Machine-learning estimates, not calculations

compound & method & remark & work of separation [J/m²] \\
\hline
La(111) on NbN(001) (rock salt structure) & ML-estimated r²SCAN+rVV10 & this method has passed no lab check, and failed one on pairs that react & 2.32 \\
platinum(110) [Fm-3m]/cobalt digermanide (110) [Cmce] junction & ML-estimated r²SCAN+rVV10 & - & 4.24 \\
I-43d Cu15Si4(100) on Cmmm Ta5B6(010) & ML-estimated r²SCAN+rVV10 & - & 4.36 \\
MgAg(110) [Pm-3m]/mercuric fluoride (110) [Fm-3m] junction & ML-estimated r²SCAN+rVV10 & this method failed a lab check: work of separation & 3.84 \\